Machine-learning estimates, not calculations

estimated HSE predicts that the (B_Si + F_Si) complex in beta-SiC has a binding energy (neutral pair from neutral constituents, positive if bound) of 2.5 eV.

estimated HSE predicts that the (B_Hf + Ta_Hf) complex in o-HfO2 (space group #29) (remark: shallow levels aren't counted) has a (+1/0) charge transition level above the VBM of 1 eV.